Estimates, from a fitted model

Thanks — so AsBCa3S3 has an ML-estimated elastic constant C44 of 19 gigapascals, right?